{"compound": "In0.3125Al0.625Ga0.0625As0.0625P0.9375/Al0.6875Ga0.3125As0.4375Sb0.5625 grown on GaSb(001)", "method": "ML-HSE06 with spin–orbit coupling", "remark": "this method failed a lab check", "Ev(first layer) - Ev(second layer) [eV]": -0.45}
{"compound": "non-crystalline La17Al15.1Si6.6O61.3", "method": "ML-r²SCAN+rVV10", "remark": "a learned potential made the glass", "per-atom formation energy [eV/atom]": -3.46}
{"compound": "PdGe contact on AlSb (001)", "method": "ML-DFT (r2SCAN)", "interface energy E_int [J m⁻²]": 0.39}
{"compound": "HfZr2Ti3N8", "space_group": "Pm, #6", "method": "ML-r²SCANh", "predicted VBM–CBM gap [eV]": 1.01}
{"compound": "Ag(111) on PbWO4(001) (scheelite structure)", "method": "ML-r²SCAN+rVV10 with HSE06 band edges", "barrier height ΦBn [eV]": 1.20}
{"compound": "Sr3WO6", "space_group": "R-3, #148", "system": "Br interstitial defect, defect formation energy minimized over growth conditions", "method": "ML-r²SCAN with HSE06 band edges", "remark": "further charges may be stable", "E_form (EF at midgap) [eV]": 3.29}
{"compound": "In0.875Ga0.125As/In0.8125Al0.1875As grown on GaAs(001)", "method": "ML-HSE06 with spin–orbit coupling", "remark": "this method failed a lab check", "Ev(first layer) - Ev(second layer) [eV]": 0.12}
{"compound": "Na12Pu9Ge2Bi3S28", "space_group": "R-3m, #166", "method": "ML-r²SCAN+rVV10", "remark": "without LO-TO splitting", "highest-frequency Γ mode without LO–TO splitting [1/cm]": 306}